According to ML-r2SCAN, MnFe2Zn3 in Pma2, no. 28 has a Poisson's coefficient ν of 0.312. According to ML-r2SCAN, Cr6CoIr15Pt2 in P4mm, no. 99 has a Poisson's coefficient ν of 0.239. At the ML-r2SCAN level, Ca2BiPtO6 in P-42m shows a Poisson's coefficient ν of 0.329. According to ML-r2SCAN, TaSi5 in P4/mmm, no. 123 has a Poisson's coefficient ν of 0.235. According to ML-r2SCAN, La2TaAl3In3Pt5 in Cm, no. 8 has a Poisson's coefficient ν of 0.330. At the ML-r2SCAN level, Al16Co3Cu4Pt9 in P6_3/mmc, no. 194 shows a Poisson's coefficient ν of 0.317. At the ML-r2SCAN level, La12Mg6Ti8B6N19 in I4/mmm, no. 139 shows a Poisson's coefficient ν of 0.244. At the ML-r2SCAN level, Tm3Ni6Si2 in P3_1, no. 144 shows a Poisson's coefficient ν of 0.300. At the ML-r2SCAN level, IrAuCu2 in P-3m1 shows a Poisson's coefficient ν of 0.362. At the ML-r2SCAN level, BaLi4In6 in P-6m2 shows a Poisson's coefficient ν of 0.268. According to ML-r2SCAN, DyRhTl in P-62m has a Poisson's coefficient ν of 0.369. At the ML-r2SCAN level, SrCo2P2 in I4/mmm, no. 139 shows a Poisson's coefficient ν of 0.245. At the ML-r²SCAN+U level, Al2TeO6 in P42/mnm shows a Poisson's coefficient ν of 0.237. According to ML-r2SCAN, BaAuMn3 in P4/mbm, no. 127 has a Poisson's coefficient ν of 0.277. At the ML-r2SCAN level, Ac4NiGa12 in Im-3m shows a Poisson's coefficient ν of 0.216. At the ML-r2SCAN level, Fe7Si12 in P-1, no. 2 shows a Poisson's coefficient ν of 0.223. According to ML-r2SCAN, Y3Lu3Ge6Au in C2/m has a Poisson's coefficient ν of 0.257. At the ML-r2SCAN level, SbI in F-43m shows a Poisson's coefficient ν of 0.346. At the ML-r2SCAN level, Ba2Mg5In6Ga8Cu4 in F-43m shows a Poisson's coefficient ν of 0.251. According to ML-r2SCAN, SrNi2Ge2 in Cmcm, no. 63 has a Poisson's coefficient ν of 0.272. At the ML-r2SCAN level, BaSbPRh5 in P63/mmc shows a Poisson's coefficient ν of 0.332. According to ML-r²SCAN+rVV10, BaBi in P6_3/mmc, no. 194 has a Poisson's coefficient ν of 0.286. At the ML-r2SCAN level, Pd5InP in P4/mmm, no. 123 shows a Poisson's coefficient ν of 0.341. According to ML-r2SCAN, Y6In3Si6Ni10Ir5 in Pmmm, no. 47 has a Poisson's coefficient ν of 0.289.